{"compound": "aluminium antimonate", "space_group": "P3₁21, no. 152", "system": "(112̄1) surface plane", "method": "ML-DFT-r2SCAN", "ionization potential (IP) [eV]": 7.47}
{"compound": "CaAcGaTiO₆", "space_group": "P4/nmm, no. 129", "system": "(211) surface plane", "method": "ML-DFT-r2SCAN", "ionization potential (IP) [eV]": 6.18}